Crystal; Space group; System; Functional; Activation barrier for hopping [eV]
Ru₇Rh; #187; migration of the Ru vacancy, path: the easiest; ML-r2SCAN on a learned potential's paths; 2.2